Machine-learning estimates, not calculations

## SiC in F-43m, interstitial vanadium diffusion, 3C, net charge +4
ML-predicted r2SCAN meta-GGA results
migration barrier: 2.85 eV

## cubic CeO2, H interstitial adjacent to the Mn interstitial
ML-HSE06 hybrid DFT results
association energy (H_i^+ + Mn_i^4+ → (H_i–Mn_i)^5+, > 0 is attractive): -0.18 eV

## monoclinic HfO2 in P21/c, Ba on Hf's site next to interstitial Ni
ML-HSE06 hybrid DFT results
remark: shallow levels aren't counted
(-/2-) double acceptor level above the valence band: 3.72 eV

## sapphire (Al2O3), Al vacancy adjacent to the Li interstitial
estimated HSE06 hybrid DFT results
remark: shallow levels aren't counted
(3+/2+) triple donor level below the conduction band: 8.01 eV